According to ML-r²SCAN with HSE06 band edges, MgCu2 on AlGaAs2(001) (remark: this method failed a lab check) has an electron barrier of 0.8 eV. According to ML-r²SCAN, CdZnTe2 (001) contacted by La2Sn5 has an interface energy of -0.4 J/m².